formula, space group, functional, second-order elastic constant C12 [GPa]
Ag3NiCo2, Cmmm, ML-r2SCAN, 79
CdHg2Se2S, #44, ML-r2SCAN+rVV10, 38
Ga3InPt2Sc2, #8, ML-r2SCAN, 80
TiTaB3, Cmcm, ML-r2SCAN, 140
SnAu2Lu2, #127, ML-r2SCAN, 76
La6PTe2S3, #12, ML-r2SCAN, 36
Y2Zr6C7N, Cmmm, ML-r2SCAN, 98
SnAu2Sc4, #227, ML-r2SCAN, 77